Surrogate-model predictions

At the surrogate HSE06 level, O on C's site next to Sn on Si's site in 4H-SiC (P63mc) (remark: shallow levels aren't counted) shows a (2+/+) CTL below the CBM of 1.41 eV.
According to ML-r²SCAN, diffusion of O-site P via O vacancies in alumina (Al2O3) (R-3c, rhombohedral) (corundum, singly negative) has a migration barrier of 4.84 eV.
At the ML-predicted HSE06 level, Be on Hf's site next to Cu on Hf's site in monoclinic HfO2 (P21/c) shows a binding energy of the complex (Be_{Hf}^{×} + Cu_{Hf}^{×} → (Be_{Hf}–Cu_{Hf})^{×}, > 0 is attractive) of 1.49 eV.
According to surrogate HSE06, a pair made of a Cl-for-O substitution and a Nb-for-Zr substitution (Cl_{O}–Nb_{Zr}) in monoclinic zirconia (P21/c, monoclinic) has a binding energy of the complex (Cl_{O}′ + Nb_{Zr}′ → (Cl_{O}–Nb_{Zr})′′, > 0 is attractive) of 0.53 eV.